Formula & Symmetry & System & Functional & Isotopically pure lattice thermal conductivity [W/(m K)] \\
\hline
InHf$_{2}$La$_{7}$Rb$_{6}$S$_{19}$ & P2$_{1}$/m & at 300 K & ML-r2SCAN+rVV10 & 1.1 \\
Ag$_{5}$ErSO$_{3}$F$_{8}$ & Pmn2$_{1}$ & at 300 K & ML-DFT-r2SCAN & 0.6 \\